Estimated by a model fitted to DFT

Q: What does estimated HSE06 give for a Na–Ti defect pair (NaHf–TiHf) in HfO$_{2}$ (Pca2$_{1}$)?
A: The binding energy (positive if they attract) (Na_Hf(0) + Ti_Hf(0) → Na_Hf–Ti_Hf(0)) is 0.52 eV.

Task: estimate the surrogate HSE06 result for Cu on In's site next to Ga on P's site in zinc-blende InP (F-43m).
Answer: binding energy (positive if they attract) (between neutral defects) 1.96 eV

Q: What does ML-HSE06 give for a Cl–Sb defect pair (ClSi–SbSi) in diamond cubic Si (Fd$\bar{3}$m) (remark: shallow levels aren't counted)?
A: The transition level above valence band (+1/0) is 0.85 eV.

Task: estimate the ML-predicted HSE06 result for a Cl–Zr defect pair (ClP–ZrGa) in 3C-GaP.
Answer: binding energy (positive if they attract) (Cl_P(+2) + Zr_Ga(+1) → Cl_P–Zr_Ga(+3)) -0.53 eV

Q: What does ML-HSE06 give for As on O's site next to Be on In's site in bixbyite In2O3 (Ia-3)?
A: The binding energy (positive if they attract) (between neutral defects) is 2.69 eV.

Task: estimate the ML-estimated HSE06 result for an Al–Li defect pair (AlLa–LiLa) in hexagonal La$_{2}$O$_{3}$ (P$\bar{3}$m1).
Answer: binding energy (positive if they attract) (Fermi level at mid-gap) 0.23 eV

Task: estimate the ML-estimated HSE06 result for a Be–W defect pair (BeGa–WGa) in β-Ga$_{2}$O$_{3}$ (C2/m) (remark: shallow levels aren't counted).
Answer: transition level below conduction band (+2/+1) 1.93 eV

Task: estimate the surrogate HSE06 result for a Ca–N defect pair (Ca$_\text{Al}$–N$_\text{i}$) in wurtzite AlN (remark: shallow levels aren't counted).
Answer: transition level above valence band (-1/-2) 3.42 eV